Within ML-r²SCAN, AuNiCa4 [C2/c, #15] is found to have a free-carrier plasma frequency of 2.80 eV.
ordered CaZr0.5Ti0.5As2 [P21/m, #11] was studied in ML-r²SCAN, where its free-carrier plasma frequency equals 1.86 eV.
Ba3Sn2Te6Rh5 [C2/m, #12] was studied in ML-r²SCAN, where its free-carrier plasma frequency equals 2.11 eV.
Within ML-r²SCAN, Sc6RhN4 [I4/mmm] is found to have a r2SCAN plasma frequency of 3.45 eV.
GaZn2Rh4Cr [P4/mmm, #123] was studied in ML-r²SCAN, where its free-carrier plasma frequency equals 2.79 eV.
Within ML-r²SCAN, LaN2C2 [P4/mbm, #127] is found to have a free-carrier plasma frequency of 3.70 eV.
Within ML-r²SCAN, La7Ga10Ge8Pd2Pt7 [Cm, #8] is found to have a free-carrier plasma frequency of 3.13 eV.
Ca3Mg7Rh4 [C2/m] was studied in ML-r²SCAN, where its free-carrier plasma frequency equals 3.47 eV.
Sr3Ca3Mg3Sn2Bi [P3m1] was studied in ML-r²SCAN, where its free-carrier plasma frequency equals 1.87 eV.
Within ML-r²SCAN, AuAg2Mg2Pd2 [C2/m, #12] is found to have a free-carrier plasma frequency of 6.47 eV.
Within ML-r²SCAN, Co3NiLa3Ge2 [P-62m, #189] is found to have a free-carrier plasma frequency of 1.97 eV.
Mn3PtAu3 [P63/mmc, #194] was studied in ML-r²SCAN, where its free-carrier plasma frequency equals 3.93 eV.
Within ML-r²SCAN, Y6As2TeSb3 [C2/m, #12] is found to have a free-carrier plasma frequency of 3.03 eV.
La2Pd3AlZn4 [P-4m2] was studied in ML-r²SCAN, where its free-carrier plasma frequency equals 4.36 eV.
VTeS [P3m1, #156] was studied in ML-r2SCAN+rVV10, where its free-carrier plasma frequency equals 2.46 eV.
Ir2Sr2Ge [Immm, #71] was studied in ML-r²SCAN, where its free-carrier plasma frequency equals 4.18 eV.
Al5Au4Ca2 [Fmmm, #69] was studied in ML-r²SCAN, where its free-carrier plasma frequency equals 4.15 eV.
ZnRu2Mn [P4/mmm, #123] was studied in ML-r²SCAN, where its free-carrier plasma frequency equals 4.63 eV.
Within ML-r²SCAN, Sr2Cu3As4 [P-4m2] is found to have a free-carrier plasma frequency of 3.82 eV.
Within ML-r²SCAN, Au10Pd2La [Fmmm, #69] is found to have a free-carrier plasma frequency of 4.22 eV.
Within ML-r²SCAN, Rh2Pd6Sb [C2/m, #12] is found to have a free-carrier plasma frequency of 3.66 eV.
Within ML-r²SCAN, Sc6Ru5Ga [Immm] is found to have a free-carrier plasma frequency of 4.31 eV.
Pt14Bi4Sn3GaMg2 [I4/mmm, #139] was studied in ML-r²SCAN, where its free-carrier plasma frequency equals 4.03 eV.
Within ML-r²SCAN, La2Ti5Ni4Ge2Ir2 [C2/m, #12] is found to have a free-carrier plasma frequency of 2.00 eV.
Hf6AsRu7C3Se3 [C2] was studied in ML-r²SCAN, where its free-carrier plasma frequency equals 2.28 eV.
Within ML-r²SCAN, Ag2Ca4N [I41/amd, #141] is found to have a free-carrier plasma frequency of 2.77 eV.
Within ML-r²SCAN, YSi2NiGe2 [Cmc21] is found to have a free-carrier plasma frequency of 3.66 eV.
Within ML-r²SCAN, PtSiSb2 [Pbcn, #60] is found to have a free-carrier plasma frequency of 2.31 eV.
Within ML-r²SCAN, Au3SrCa2 [P-3m1, #164] is found to have a free-carrier plasma frequency of 5.36 eV.
Ni2Co7La3 [R-3m, #166] was studied in ML-r²SCAN, where its free-carrier plasma frequency equals 2.04 eV.
Pd3RhHf4 [Pm, #6] was studied in ML-r²SCAN, where its free-carrier plasma frequency equals 2.97 eV.
Cu8Zn4ScHf9Ca2 [R3m, #160] was studied in ML-r²SCAN, where its free-carrier plasma frequency equals 2.24 eV.